Estimates, from a fitted model

For each compound: ML-estimated band gap [eV]; ML-estimated heat conductivity [W/mK]; ML-estimated melting point [K]; ML-estimated Debye temperature θ_D [K]; ML-estimated energy of formation [eV atom⁻¹]
Lu0.1Ho0.9VO4 (lutetium holmium vanadium oxide), 3.8, 7.1, 2050, 419, -3.19
Sr3GaS4Br, 3.6, 1.1, 1570, 262, -2.03
Tm2SrCaO6, 5.1, 2.2, 2283, 406, -3.48
CsGdCdS3 (cesium gadolinium cadmium sulfide), 3.5, 1.0, 1486, 196, -1.67
Ta10.95Nb0.05Cu2O30 (tantalum niobium copper oxide), 2.6, 3.0, 1873, 419, -2.87
platinum(II) bromide (PtBr2), 1.9, 3.8, 677, 123, -0.32
Lu0.68Tm0.32VO4, 3.6, 6.2, 1989, 410, -3.14
CuH4NCl3, 2.9, 1.1, 445, 250, -0.64